1. triclinic Mg₇Nb₄O₂₁SnTi [#1], at 300 K: ML-r²SCAN median τ of heat-carrying phonons 9.0 ps
2. rhombohedral O₉Rh₂Sr₃ [#167], at 300 K: ML-r²SCAN median τ of heat-carrying phonons 3.49 ps
3. Al2SbAs [I-42d], at 300 K: ML-r2SCAN+rVV10 median τ of heat-carrying phonons 148 ps
4. triclinic FMg₂O₉ScSi₂Ti [#1], at 300 K: ML-r²SCAN median τ of heat-carrying phonons 5.9 ps
5. monoclinic C₁₀H₁₇NO₆ [#4], at 300 K: ML-r²SCAN median τ of heat-carrying phonons 4.06 ps
6. monoclinic MgTe₃Zn₂ [#9], at 300 K: ML-r2SCAN+rVV10 median τ of heat-carrying phonons 136 ps
7. monoclinic H₂NiO₇P₂ [#15], at 300 K: ML-r2SCAN+U median τ of heat-carrying phonons 7.6 ps
8. AsH12C27N2 [Aem2], at 300 K: ML-r²SCAN median τ of heat-carrying phonons 6.9 ps